All values below are estimates from a machine-learned model of what the named method would give, not calculations or measurements. Some random noise has been added.

The predicted binding energy of the complex for neutral defects (positive if bound) for Re on the B site next to interstitial O in cubic BAs, using surrogate HSE, is 0.3 eV.
System: an aluminum–niobium defect pair (Al_N–Nb_N) in sinoite (disilicon dinitride oxide); functional: surrogate HSE; complex binding energy for neutral pair from neutral constituents (energy released on pairing): about -0.1 eV.
For reference, the surrogate HSE pair binding energy (positive means attraction) for neutral pair from neutral constituents for the B-C pair (B$_\text{Mg}$–C$_\text{i}$) in MgO (Fm$\bar{3}$m) is 5.9 eV.
Checked the surrogate HSE binding energy (positive if they attract) (between neutral defects) for Te on N's site next to interstitial Nb in wurtzite AlN (P63mc) and got about 0.5 eV.
For reference, the surrogate HSE binding energy of the complex (neutral defects, energy released on pairing) for the fluorine–carbon complex (Fᵢ–Cᵢ) in zinc-blende ZnSe (F4̄3m) is about 1.7 eV.
Based on surrogate HSE, the binding energy (energy released when two neutral defects form a neutral pair) for 1L-WS₂ with an adsorbed O atom sitting right next to substitutional Bi on the S site is estimated at 0.80 eV.
According to surrogate HSE, the E_b for neutral pair from neutral constituents (positive if bound) for the (B_i–Pt_i) defect complex in quartz-type GeO2 equals 3.0 eV.
Question: For the chlorine–sodium complex (Cl_O–Na_i) in rhombohedral LaAlO3, what is the Eb for neutral pair from neutral constituents (isolated defects minus complex) in surrogate HSE? Answer: 0.09 eV.
Using surrogate HSE, we find that the complex binding energy (neutral defects, energy cost of separating the pair) for a Sb–Ba defect pair (Sb_C–Ba_Si) in 4H-silicon carbide is 1.2 eV.
The predicted binding energy of the complex for neutral pair from neutral constituents (isolated defects minus complex) for the complex formed by substitutional Re on the Be site and substitutional La on the Be site (Re(Be)–La(Be)) in wurtzite beryllia, using surrogate HSE, is 0.8 eV.
In the surrogate HSE description of the vacancy-Ti pair (V(Te)–Ti(Zn)) in zincblende zinc telluride, the E_b (neutral defects, positive = bound) is 0.8 eV.
The predicted binding energy (energy released on pairing) for neutral pair from neutral constituents for the W-P pair (W_Si–P_C) in 3C-SiC (F-43m, cubic), using surrogate HSE, is about 2.12 eV.
In the case of Br replacing O next to Te replacing O (Br(O)–Te(O)) in cubic indium(III) oxide, the binding energy (neutral defects, positive if bound) from surrogate HSE is 0.1 eV.
For the Ru-P pair (Ru_i–P_O) in tetragonal germanium oxide, the binding energy (positive if they attract) (between neutral defects) at the surrogate HSE level of theory is 2.9 eV.
Estimated pair binding energy (positive means attraction) for neutral defects for the Te–Cu complex (TeSb–CuGa) in GaSb-I (surrogate HSE): 0.9 eV.
Here the binding energy of the complex (neutral pair from neutral constituents, positive means attraction) for a Si<sub>O</sub>-Hf<sub>Ti</sub> pair in rutile titanium(IV) oxide (P4<sub>2</sub>/mnm) is given by surrogate HSE as -0.50 eV.
In the case of P on O's site next to interstitial Cr in hexagonal La2O3 (P-3m1), the pair binding energy (neutral pair from neutral constituents, positive means attraction) from surrogate HSE is 3.98 eV.
Result for interstitial Cu next to interstitial Ni in wurtzite BeO (P63mc), surrogate HSE level, binding energy (positive if they attract) (between neutral defects): 1.4 eV.
